Surrogate-model predictions

Calculations on Ti3Cr3Si4TeO23 (R-3) with ML-r2SCAN+U yield an effective mass of holes of 7 m₀.
Calculations on CuSeO4 (C2/c) with ML-r2SCAN+U yield an effective mass of holes of 6 m₀.
With ML-r2SCAN+rVV10, we obtain for As11Br16Cl2HgN4 (P-1) an effective mass of holes of 7 m₀.
Calculations on AuCuCs2Br6 (I4/mmm) with ML-r2SCAN+rVV10 yield an effective mass of holes of 0.28 m₀.
Calculations on C3H8N2O6Zn (P2_12_12_1) with ML-r2SCAN+rVV10 yield an effective mass of holes of 7 m₀.
Calculations on SrSiO4H2 (P2_12_12_1) with ML-r2SCAN yield an effective mass of holes of 8 m₀.
With ML-r2SCAN+rVV10, we obtain for C7H3NO6U (P2_12_12_1) an effective mass of holes of 9 m₀.
With ML-r2SCAN+U, we obtain for Co3Cr3Mn2La10Ba2O30 (P-1) an effective mass of holes of 3 m₀.
With ML-r2SCAN+rVV10, we obtain for C10H11Br2AuNO5S (P-1) an effective mass of holes of 6 m₀.
With ML-r2SCAN, we obtain for SrHf(PO4)2 (P1) an effective mass of holes of 7 m₀.
With ML-r2SCAN+rVV10, we obtain for C7H7Hg3O2S (P-1) an effective mass of holes of 1.9 m₀.
Calculations on WAg3O3F3 (R3) with ML-r2SCAN yield an effective mass of holes of 4 m₀.
With ML-r2SCAN+rVV10, we obtain for LaCsTeO (R3m) an effective mass of holes of 1.0 m₀.
With ML-r2SCAN+rVV10, we obtain for BaAg2HfTe3S (Pnma) an effective mass of holes of 0.5 m₀.
Calculations on Na6Br5I (C2/m) with ML-r2SCAN+rVV10 yield an effective mass of holes of 2.1 m₀.
Calculations on K10Mg7Tl7Zn2F35 (I4mm) with ML-r2SCAN yield an effective mass of holes of 2.5 m₀.
Calculations on Ce2N2O (P-3m1) with ML-r2SCAN yield an effective mass of holes of 1.6 m₀.
With ML-r2SCAN+U, we obtain for BaThO3 (Pnma) an effective mass of holes of 2.2 m₀.
Calculations on AuCs4I3 (Im-3m) with ML-r2SCAN+rVV10 yield an effective mass of holes of 1.6 m₀.
With ML-r2SCAN+U, we obtain for NiNb2O10S2 (P-1) an effective mass of holes of 5 m₀.
Calculations on PbPtS4 (C2/m) with ML-r2SCAN+rVV10 yield an effective mass of holes of 0.8 m₀.
With ML-r2SCAN+rVV10, we obtain for NaFr2SbCl6 (Fm-3m) an effective mass of holes of 2.3 m₀.
Calculations on Sn4MgSr4As2P10 (C2/c) with ML-r2SCAN+rVV10 yield an effective mass of holes of 1.0 m₀.
With ML-r2SCAN+rVV10, we obtain for C7H12F6N6O6 (C2) an effective mass of holes of 13 m₀.
With ML-r2SCAN+rVV10, we obtain for C6H6N6O3 (P2_1/m) an effective mass of holes of 4 m₀.
With ML-r2SCAN+rVV10, we obtain for Zn2Cd2TeS3 (C2) an effective mass of holes of 0.7 m₀.
Calculations on C3H10N2TeBe (Pbcm) with ML-r2SCAN+rVV10 yield an effective mass of holes of 2.0 m₀.
Calculations on Sr3O6Fe (Cmc2_1) with ML-r2SCAN yield an effective mass of holes of 5 m₀.
Calculations on KCsB2O4 (Amm2) with ML-r2SCAN yield an effective mass of holes of 5 m₀.
With ML-r2SCAN, we obtain for Li6CaTe4 (P42/nmc) an effective mass of holes of 0.8 m₀.
Calculations on CeCsSe2O8 (P-3m1) with ML-r2SCAN+U yield an effective mass of holes of 48 m₀.
Calculations on HgNa2Rb2P2 (R-3m) with ML-r2SCAN+rVV10 yield an effective mass of holes of 2.0 m₀.